Neural-network predictions for known or invented materials (not simulated directly)

Crystal	Symmetry	Case	Functional	Result
CsHf$_{2}$Sb$_{2}$N	P4/mmm	(0 0 1)-oriented surface	ML-RPBE	E$_{ad}$ of N using RPBE 1.4 eV
SrZn$_{5}$Au$_{2}$	Immm	(1 0 3)-oriented surface	ML-RPBE	E$_{ad}$ of H using RPBE 0.1 eV
Cu$_{2}$SiO$_{3}$	C2/c	(1 0 -1)-oriented surface	ML-r2SCAN meta-GGA	hydrogen adsorption energy calculated with the r²SCAN functional 0.6 eV
Tm$_{2}$Pd$_{2}$Pb	P4/mbm	(2 1 1)-oriented surface	ML-RPBE	energy of adsorption of OH (GGA-RPBE) -1.7 eV
Cr$_{2}$RhPt$_{2}$	P4/nmm	(1 0 2)-oriented surface	ML-r2SCAN meta-GGA	E$_{ads}$ of H$_{2}$O (r2SCAN) -0.8 eV
NbCu$_{2}$Pb$_{15}$In$_{2}$	C2/m	(1 0 1)-oriented surface	ML-RPBE	E$_{ad}$ of H using RPBE 0.1 eV
ordered Mg$_{0.8}$Cd$_{0.2}$S	R3m	(11-20)-oriented surface	an ML model of the study of adsorption in HSE06 (starting from r2SCAN+rVV10's structures)	E$_{ads}$ of CO (HSE06) -0.5 eV
PtAu$_{2}$F$_{8}$	P-1	(0 1 -1)-oriented surface	an ML model of the study of adsorption in HSE06+D4 (starting from r2SCAN's structures)	energy of adsorption of oxygen from D4-corrected HSE06 3.3 eV
Ti$_{3}$MgC	Pm-3m	(1 0 0)-oriented surface	ML-r2SCAN meta-GGA	hydrogen adsorption energy calculated with the r²SCAN functional -1.0 eV
InSn$_{4}$Te$_{5}$	R-3m	(10-11)-oriented surface	ML-RPBE	E$_{ad}$ of N using RPBE 1.9 eV
hafnon (HfSiO$_{4}$)	-	(0 0 1)-oriented surface	an ML model of the study of adsorption in HSE06+D4 (starting from r2SCAN's structures)	H$_{2}$O adsorption energy (HSE06+D4) -1.1 eV
ZrInAl	I4$_{1}$/amd	(0 0 1)-oriented surface	an ML model of the study of adsorption in HSE06+D4 (starting from r2SCAN's structures)	CH$_{3}$ adsorption energy (HSE06+D4) 0.6 eV
BaGa2SiN4	Pmn21	(110) surface	ML-RPBE	E$_{ad}$ of N using RPBE 1.6 eV
Nb5Se4	I4/m	(110) surface	ML-RPBE	E$_{ad}$ of H using RPBE 0.2 eV
Hf3Ta2C4	P-3m1	(11-20) surface	an ML model of the study of adsorption in HSE06+D4 (starting from r2SCAN's structures)	CO adsorption energy (HSE06+D4) -3.2 eV
Cs2ZnTiO4	I-4	(301) surface	an ML model of the study of adsorption in HSE06+D4 (starting from r2SCAN's structures)	H$_{2}$O adsorption energy (HSE06+D4) -1.0 eV